Estimates, from a fitted model

Each compound, then its ML-estimated bulk modulus [GPa]
Si(FeSb3)4 is 93
Sr3SiSnS3O16 is 64
Ho2Cu2O7 (Fd-3m) is 168
Cs1.98Rb0.02CdV2O6Cl2 (Cm) is 28.8
Ba0.64La0.36FeO2.833 is 141
SrSc2(WO3)4 is 169
FeS5 (Cmmm) is 20.8
BiTe2 is 34.0
Rb2SeI6 is 13.6
La4SiO8 (Pmc21) is 121
MnH4(IO)2 is 17.6
Li2ZnSi4NiO11 is 108
Ru0.25Rh0.75S1.96 is 140
MgP2 is 51
Pd2P is 151
Ti0.32Zr0.68 is 92
Nb3.32Si0.68 is 184
Ga0.4In0.6P is 76
GaCF2 is 19.4
AuCuHgBr is 42.2
Hf3SiTe4 is 59
La2Re2O7 is 152
Y3ScO6 is 156
CrP2O9 is 23.3